Estimated by a model fitted to DFT

Task: estimate the ML-HSE06 result for Te on O's site next to interstitial H in monoclinic HfO2 (space group P21/c).
Answer: complex binding energy (positive means attraction) for $\mathrm{Te_{O}}$[0] + $\mathrm{H_{i}}$[-1] → ($\mathrm{Te_{O}}$-$\mathrm{H_{i}}$)[-1] 0.54 eV